compound	symmetry	case	method	result
Y₂ZrO₅	Pnma	-	ML-r2SCAN+rVV10	static relative permittivity 18.4
Ga2AsP	I-42d	(001) surface, from the bulk band edges	ML-HSE06	VBM depth below vacuum 5.12 eV